Task: estimate the ML-r²SCAN result for crystalline Mo3NbC4 on amorphous HfO2 (remark: a learned potential made the glass).
Answer: unrelaxed work of separation 1.34 J/m²

Q: What does ML-r²SCAN give for crystalline TiVN₂/a-HfO₂ (remark: a learned potential made the glass)?
A: The unrelaxed work of separation is 1.68 J/m².

Task: estimate the ML-r²SCAN result for Mo₃Mg/a-Al₂O₃ (remark: a learned potential made the glass).
Answer: unrelaxed work of separation 1.86 J/m²

Q: What does ML-r²SCAN give for crystalline Mo₃NbN₄/a-ZrO₂ (remark: a learned potential made the glass)?
A: The unrelaxed work of separation is 2.30 J/m².

Q: What does ML-r²SCAN give for crystalline ScTa on amorphous Al2O3 (remark: a learned potential made the glass)?
A: The unrelaxed work of separation is 4.31 J/m².

Task: estimate the ML-r²SCAN result for Pd₃Ni/a-HfO₂ (remark: a learned potential made the glass).
Answer: unrelaxed work of separation 1.49 J/m²

Q: What does ML-r²SCAN give for TcSi₃/a-SiO₂ (remark: a learned potential made the glass)?
A: The unrelaxed work of separation is 0.47 J/m².

Task: estimate the ML-r²SCAN result for crystalline Zr₃ScC₄/a-Al₂O₃, with 2 interfacial O atoms per nm² (remark: a learned potential made the glass).
Answer: unrelaxed work of separation 3.34 J/m²

Task: estimate the ML-r²SCAN result for crystalline VN/a-HfO₂ (remark: a learned potential made the glass).
Answer: unrelaxed work of separation 1.80 J/m²

Task: estimate the ML-r²SCAN result for Ru₃Zr/a-Al₂O₃, with 2 interfacial O atoms per nm² (remark: a learned potential made the glass).
Answer: unrelaxed work of separation 2.74 J/m²

Task: estimate the ML-r²SCAN result for crystalline NbN on amorphous SiO2 (remark: a learned potential made the glass).
Answer: unrelaxed work of separation 1.10 J/m²

Task: estimate the ML-r²SCAN result for PtC on amorphous HfO2 with 4.5 O/nm² between them (remark: a learned potential made the glass).
Answer: unrelaxed work of separation 3.05 J/m²

Q: What does ML-r²SCAN give for largely disordered Pb₃Al/a-ZrO₂, with 4.5 interfacial O atoms per nm² (remark: a learned potential made the glass)?
A: The unrelaxed work of separation is 3.33 J/m².

Q: What does ML-r²SCAN give for TcTa/a-ZrO₂ (remark: a learned potential made the glass)?
A: The unrelaxed work of separation is 3.33 J/m².

Task: estimate the ML-r²SCAN result for NiTa/a-ZrO₂ (remark: a learned potential made the glass).
Answer: unrelaxed work of separation 3.22 J/m²

Task: estimate the ML-r²SCAN result for crystalline MoC on amorphous SiO2 (remark: a learned potential made the glass).
Answer: unrelaxed work of separation 0.72 J/m²